| formula | functional | remark | n-SBH [eV] |
|---|---|---|---|
| film of Mg2Au on c-BN(110) | ML-r2SCAN with HSE06 band edges | this method failed a lab check | 2.22 |
| Ru2Si on AlN(000-1) | ML-r2SCAN with HSE06 band edges | this method failed a lab check | 2.51 |
| film of BaSi6 on silicon(111) | ML-r2SCAN with HSE06 band edges | this method failed a lab check | 0.66 |
| film of ErPt3 on aluminum nitride (10-10) | ML-r2SCAN with HSE06 band edges | this method failed a lab check; 4f levels left out | 3.00 |
| film of divanadium hydride on SiGe(001) | ML-r2SCAN with HSE06 band edges | this method failed a lab check | 0.65 |
| film of ScSn2 on silicon(001), with segregated B | ML-r2SCAN with HSE06 band edges | this method failed a lab check | 0.16 |
| film of CaGe on AlGaN2(000-1) | ML-r2SCAN with HSE06 band edges | this method failed a lab check | 2.22 |
| film of TaMoN on aluminum nitride (000-1) | ML-r2SCAN with HSE06 band edges | this method failed a lab check | 2.26 |